Surrogate-model predictions

ML-HSE06 predicts that Cl substituting for O adjacent to substitutional Sn on the Zr site in baddeleyite (ZrO2) (remark: shallow levels aren't counted) has a +4/+3 level relative to the VBM of 0.01 eV.
ML-estimated HSE06 predicts that Br on Si's site next to interstitial N in 4H-SiC (remark: shallow levels aren't counted) has a +2/+1 thermodynamic level (from VBM) of 1.19 eV.